formula; symmetry; method; compression modulus [GPa]
Ca2Al2SnRu2; R3m; ML-r2SCAN meta-GGA; 62